All values below are estimates from a machine-learned model of what the named method would give, not calculations or measurements. Some random noise has been added.

Estimated relaxed separation work (lower of the values for leaving the impurity on the film or on the substrate) for a film of Nb(110) on Zr-ended orthorhombic perovskite-type CaZrO3(010) with a sheet density of 6.2e14 B atoms per cm² at the interface (remark: this method failed a lab check: a work of adhesion's change between two substrates) (ML-predicted r2SCAN+rVV10): about 2.07 J/m2.
Turning to a layer of W(110) on a substrate of ZrN(001) (rock salt structure) with 4.8 F atoms per square nanometre sandwiched between them (remark: not checked against measurements), the ML-predicted r2SCAN relaxed interfacial work of separation amounts to 0.7 J/m2.
System: an overlayer of Bi(0001) on CoSi2(110) (fluorite structure) with 1 ML of S at the buried interface (remark: this method has passed no lab check, and failed one on pairs that react); functional: ML-predicted r2SCAN+rVV10; relaxed separation energy per unit area: about 0.52 J/m2.
For reference, the ML-predicted r2SCAN+rVV10 interfacial work of separation (both surfaces relaxed, impurity retained by the one that binds it more strongly) for Ti-ended aluminium diboride-type TiB2(0001) coated with Al(111), with 0.56 ML of O at the boundary (remark: this method has passed no lab check, and failed one on pairs that react) is 1.98 J/m2.
For the relaxed separation work (lower of the values for leaving the impurity on the film or on the substrate) of CuAu(101) in contact with HfO2(101) (tetragonal zirconia structure) across an interface containing 1.0e15 atoms/cm² of S (remark: not checked against measurements), ML-predicted r2SCAN yields 0.0 J/m2.
Note on Pb(001) in contact with Ti-ended 211 MAX-type Ti2AlC(0001) across an interface containing B impurities at 1.2e15 cm⁻² (remark: not checked against measurements): work of adhesion (energy per area to part the interface into relaxed surfaces, leaving the impurity where the energy is lower) with ML-predicted r2SCAN is 1.5 J/m².
Applied to the RuAl(110)/orthorhombic perovskite-type LaScO3(001) stack with F at 3.2 atoms per nm² between the layers (remark: this method failed a lab check: a work of adhesion's change between two substrates), ML-predicted r2SCAN+rVV10 gives the film-substrate work of separation (including relaxation, with the impurity remaining on the surface where it is more stable) as 1.7 J/m².
The ML-predicted r2SCAN result for the relaxed adhesion energy (work per area to split the interface, minimized over which surface keeps the impurity) of RuAl(110) on YAlO3(100) (orthorhombic perovskite structure) with F at 9.2 atoms per nm² between them (remark: not checked against measurements) is 0.9 J/m².
The ML-predicted r2SCAN data give the separation energy per unit area (after relaxation, impurity kept on the side that minimizes the energy) for a layer of Cu(001) on a substrate of C-ended WC(0001) (tungsten carbide structure) with C impurities at 7.8e14 cm⁻² sandwiched between them (remark: not checked against measurements) as 1.8 J/m2.
Estimated work of adhesion (energy per area to part the interface into relaxed surfaces, leaving the impurity where the energy is lower) for a film of Au(001) on VB(111) (CrB structure) with 1.9 atoms of B per square nanometre at the interface (remark: this method has passed no lab check, and failed one on pairs that react) (ML-predicted r2SCAN+rVV10): 3.1 J/m².
Property: separation energy per unit area (after relaxation, impurity kept on the side that minimizes the energy); system: the interface between Au(111) and YVO4(100) (zircon structure) containing 1/4 ML of N (remark: this method failed a lab check: a work of adhesion's change between two substrates); ML-predicted r2SCAN+rVV10 value: 0.4 J/m².
The ML-predicted r2SCAN relaxed work of separation (impurity left on the energetically preferred surface) for the Mo(110)/Mo-ended SrMoO3(001) (cubic perovskite structure) interface after the addition of 1.3e15 Cl atoms per square centimetre (remark: not checked against measurements) is 1.5 J/m².
Next is the Au(111)/Ti-ended Ti2SC(0001) (211 MAX structure) interface with 3.2e14 Cr atoms per square centimetre (remark: this method has passed no lab check, and failed one on pairs that react), where ML-predicted r2SCAN+rVV10 puts the relaxed work of separation at 3.9 J/m2.
